# Properties predicted by machine learning

Q: What does ML-HSE06 give for interstitial Er (Er(i)) in elpasolite Cs2NaErF6 (remark: further charges may be stable; 4f levels left out)?
A: The charge-state transition level (-/0) referenced to the VBM is 8.57 eV.